{"formula": "Dy6BiH8IrS6", "sg": "P2_1", "xc": "ML-r2SCAN+rVV10", "mean lattice thermal conductivity with one isotope of each element at 300 K by the Boltzmann equation in r2SCAN [W/(m K)]": 2.62}
{"formula": "Sc4Cd5Cl", "sg": "Cmcm", "xc": "ML-r2SCAN+rVV10", "energy of formation [eV per atom]": -0.56}